Output of a DFT surrogate for possibly hypothetical materials (not first-principles results):

[ML-r²SCAN with HSE06's shift] amorphous Si51Hf49 oxide (remark: a learned potential made the glass; this method failed a lab check): estimated optical band gap (Tauc) = 6.0 eV
[ML-r²SCAN with HSE06's shift] amorphous In2O3-La2O3 (molar ratio 67:33) (remark: a learned potential made the glass; this method failed a lab check): estimated optical band gap (Tauc) = 2.9 eV
[ML-r²SCAN with HSE06's shift] amorphous AlO0.31N0.79 (remark: a learned potential made the glass; this method failed a lab check): estimated optical band gap (Tauc) = 3.9 eV
[ML-r²SCAN with HSE06's shift] amorphous Se52Si46B2 (remark: a learned potential made the glass; this method failed a lab check): estimated optical band gap (Tauc) = 2.2 eV
[ML-r²SCAN with HSE06's shift] amorphous SiO2-K2O-Al2O3-CaO (molar ratio 48.3:23.4:14.5:13.8) (remark: a learned potential made the glass; this method failed a lab check): estimated optical band gap (Tauc) = 5.6 eV
[ML-r²SCAN with HSE06's shift] amorphous Se62Te38 (remark: a learned potential made the glass; this method failed a lab check): estimated optical band gap (Tauc) = 0.9 eV
[ML-r²SCAN with HSE06's shift] amorphous Nb2O5-Bi2O3-B2O3 (molar ratio 45:33:22) (remark: a learned potential made the glass; this method failed a lab check): estimated optical band gap (Tauc) = 3.9 eV
[ML-r²SCAN with HSE06's shift] amorphous Te43As35S22 (remark: a learned potential made the glass; this method failed a lab check): estimated optical band gap (Tauc) = 0.9 eV
[ML-r²SCAN with HSE06's shift] amorphous Se47As33In20 (remark: a learned potential made the glass; this method failed a lab check): estimated optical band gap (Tauc) = 1.2 eV
[ML-r²SCAN with HSE06's shift] amorphous SiO2-Al2O3-B2O3-TiO2 (molar ratio 71.4:10.7:8.3:9.5) (remark: a learned potential made the glass; this method failed a lab check): estimated optical band gap (Tauc) = 4.7 eV
[ML-r²SCAN with HSE06's shift] amorphous Ge31Te29Sb28Se12 (remark: a learned potential made the glass; this method failed a lab check): estimated optical band gap (Tauc) = 0.4 eV
[ML-r²SCAN with HSE06's shift] amorphous Si0.66Zr0.21Al0.13O0.6N0.89 (remark: a learned potential made the glass; this method failed a lab check): estimated optical band gap (Tauc) = 3.7 eV
[ML-r²SCAN with HSE06's shift] amorphous Al56Si44 oxynitride with 52% N (remark: a learned potential made the glass; this method failed a lab check): estimated optical band gap (Tauc) = 4.9 eV
[ML-r²SCAN with HSE06's shift] amorphous Nb62Ta25Bi8Cu5 oxide (remark: a learned potential made the glass; this method failed a lab check): estimated optical band gap (Tauc) = 4.1 eV
[ML-r²SCAN with HSE06's shift] amorphous Ga54Zr46 oxide (remark: a learned potential made the glass; this method failed a lab check): estimated optical band gap (Tauc) = 4.9 eV
[ML-r²SCAN with HSE06's shift] amorphous MgO-La2O3-Bi2O3-ZrO2 (molar ratio 71.9:13.8:6:8.4) (remark: a learned potential made the glass; this method failed a lab check): estimated optical band gap (Tauc) = 4.0 eV